Surrogate-model predictions for materials that may not exist (not first-principles results)

With ML-r2SCAN+rVV10 with HSE06 band edges, we obtain for V (110)/YAlO3 (100) an n-type Schottky barrier height of 2.5 eV.

Calculations on Co (0001)/diamond-type C (111) with ML-r2SCAN+rVV10 with HSE06 band edges yield an n-type Schottky barrier height of 3.9 eV.

With ML-r2SCAN+rVV10 with HSE06 band edges, we obtain for TiAl (101)/β-silicon nitride-type Si3N4 (0001) an n-type Schottky barrier height of 3.5 eV.

Calculations on TiAl (101)/MgGa2O4 (001) with ML-r2SCAN+rVV10 with HSE06 band edges yield an n-type Schottky barrier height of 0.8 eV.

With ML-r2SCAN+rVV10 with HSE06 band edges, we obtain for Ni (111)/YAlO3 (100) an n-type Schottky barrier height of 3.4 eV.

Calculations on K(110) on YAlO3(100) (orthorhombic perovskite structure) with ML-r2SCAN+rVV10 with HSE06 band edges yield an n-type Schottky barrier height of 2.2 eV.

With ML-r2SCAN+rVV10 with HSE06 band edges, we obtain for Pd (001)/LiTaO3 (11−20) an n-type Schottky barrier height of 1.9 eV.

With ML-r2SCAN+rVV10 with HSE06 band edges, we obtain for Ir (001)/PbF2 (110) an n-type Schottky barrier height of 2.9 eV.

With ML-r2SCAN+rVV10 with HSE06 band edges, we obtain for Pd (111)/BaO-terminated BaZrO3 (001) an n-type Schottky barrier height of 2.5 eV.

With ML-r2SCAN+rVV10 with HSE06 band edges, we obtain for Ir(001) on ZnO(10−10) (wurtzite structure) an n-type Schottky barrier height of 0.5 eV.

With ML-r2SCAN+rVV10 with HSE06 band edges, we obtain for Pt (111)/YTaO4 (010) an n-type Schottky barrier height of 1.9 eV.

With ML-r2SCAN+rVV10 with HSE06 band edges, we obtain for Fe (110)/LiF (001) an n-type Schottky barrier height of 5.7 eV.

Calculations on Ag (001)/SrF2 (110) with ML-r2SCAN+rVV10 with HSE06 band edges yield an n-type Schottky barrier height of 4.0 eV.

With ML-r2SCAN+rVV10 with HSE06 band edges, we obtain for Cu3Au(111) on Hf-ended SrHfO3(010) (orthorhombic perovskite structure) an n-type Schottky barrier height of 2.7 eV.

With ML-r2SCAN+rVV10 with HSE06 band edges, we obtain for Zn (0001)/MgF2 (101) an n-type Schottky barrier height of 2.9 eV.

Calculations on Zr (0001)/LaAlO3 (10−14) with ML-r2SCAN+rVV10 with HSE06 band edges yield an n-type Schottky barrier height of 0.9 eV.

With ML-r2SCAN+rVV10 with HSE06 band edges, we obtain for Na (110)/Y2Si2O7 (111) an n-type Schottky barrier height of 1.3 eV.

Calculations on Pd(001) on NaTaO3(010) (orthorhombic perovskite structure) with ML-r2SCAN+rVV10 with HSE06 band edges yield an n-type Schottky barrier height of 0.9 eV.

With ML-r2SCAN+rVV10 with HSE06 band edges, we obtain for Co(0001) on MgSiN2(010) (β-NaFeO2 structure) an n-type Schottky barrier height of 2.9 eV.

Calculations on V (110)/Sr-terminated SrHfO3 (010) with ML-r2SCAN+rVV10 with HSE06 band edges yield an n-type Schottky barrier height of 1.3 eV.

With ML-r2SCAN+rVV10 with HSE06 band edges, we obtain for Ni (111)/ZnAl2O4 (001) an n-type Schottky barrier height of 2.7 eV.

With ML-r2SCAN+rVV10 with HSE06 band edges, we obtain for Sn (100)/Y2SiO5 (001) an n-type Schottky barrier height of 3.2 eV.

With ML-r2SCAN+rVV10 with HSE06 band edges, we obtain for Hf (0001)/AlF3 (11−20) an n-type Schottky barrier height of 3.0 eV.

With ML-r2SCAN+rVV10 with HSE06 band edges, we obtain for Ag(111) on Li2O(110) (antifluorite structure) an n-type Schottky barrier height of 3.9 eV.

Calculations on Pt3Sn (111)/CaO (001) with ML-r2SCAN+rVV10 with HSE06 band edges yield an n-type Schottky barrier height of 3.0 eV.

Calculations on Os (0001)/Ca-terminated CaSnO3 (010) with ML-r2SCAN+rVV10 with HSE06 band edges yield an n-type Schottky barrier height of 0.7 eV.

With ML-r2SCAN+rVV10 with HSE06 band edges, we obtain for Cu3Au (111)/baddeleyite-type ZrO2 (111) an n-type Schottky barrier height of 1.5 eV.

Calculations on Pt3Sn (111)/Sn-terminated CaSnO3 (010) with ML-r2SCAN+rVV10 with HSE06 band edges yield an n-type Schottky barrier height of 1.9 eV.

With ML-r2SCAN+rVV10 with HSE06 band edges, we obtain for Rh (001)/polar orthorhombic hafnia-type ZrO2 (110) an n-type Schottky barrier height of 2.6 eV.

Calculations on Mo (110)/GaN (11−20) with ML-r2SCAN+rVV10 with HSE06 band edges yield an n-type Schottky barrier height of 1.0 eV.

Calculations on Tl (0001)/Ta2O5 (110) with ML-r2SCAN+rVV10 with HSE06 band edges yield an n-type Schottky barrier height of 1.6 eV.

Calculations on Sn (100)/SrHfO3 (001) with ML-r2SCAN+rVV10 with HSE06 band edges yield an n-type Schottky barrier height of 1.9 eV.